Predictions of a model fitted to DFT for real and hypothetical materials.

compound; space group; functional; remark; highest zone-center phonon frequency [cm⁻¹]
Ba2Cu5F14; P-1; ML-r2SCAN meta-GGA; without LO-TO splitting; 529
Hf3TiNb4O12N4; Cm; ML-HSE06 hybrid DFT; without LO-TO splitting; 899
ZnY3TiN5; Cm; ML-r2SCAN meta-GGA; without LO-TO splitting; 725
Fe2As2O7; P21/c; ML-r²SCAN+U; without LO-TO splitting; 933
Pr4NS3Cl3; P63mc; ML-r2SCAN meta-GGA; without LO-TO splitting; 514
Na4PbSi2S6; P-3m1; ML-r2SCAN meta-GGA; without LO-TO splitting; 593
BaInNb2N5; P21; ML-r2SCAN meta-GGA; without LO-TO splitting; 897
LiCuO2; P-1; ML-r²SCAN+U; without LO-TO splitting; 667
KNb2PS10; Pc; ML-HSEsol; without LO-TO splitting; 629
Mg4Be17Ag2Se3S19; P-421m; ML-r²SCAN+rVV10; without LO-TO splitting; 672
Sr32Te21S3; Pm-3m; ML-r²SCAN+rVV10; without LO-TO splitting; 204
Mn2TeCl2; P63/mmc; ML-r²SCAN+rVV10; without LO-TO splitting; 245
SrIn4S7; Pmmn; ML-r2SCAN meta-GGA; without LO-TO splitting; 367
BaHgS2; Pa-3; ML-r²SCAN+rVV10; without LO-TO splitting; 365
KLiSeO4; P63; ML-r2SCAN meta-GGA; without LO-TO splitting; 937
CuRhSnS4; Imma; ML-r2SCAN meta-GGA; without LO-TO splitting; 382
CaCrHf(PO4)3; R3c; ML-r²SCAN+U; without LO-TO splitting; 1252
NiBAsS4; Pnma; ML-r²SCAN+rVV10; without LO-TO splitting; 885
Sr3AmO6; R-3; ML-r2SCAN meta-GGA; without LO-TO splitting; 634
AlSbSe3; C2/m; ML-r²SCAN+rVV10; without LO-TO splitting; 400
CuCaSn; P4/nmm; ML-r2SCAN meta-GGA; without LO-TO splitting; 204
KCa2ZnB4S8O4; C2; ML-r2SCAN meta-GGA; without LO-TO splitting; 1524
Ti7VSi8O28; C2; ML-HSE06 hybrid DFT; without LO-TO splitting; 1136
Mg2VN3; Cmc21; ML-r2SCAN meta-GGA; without LO-TO splitting; 879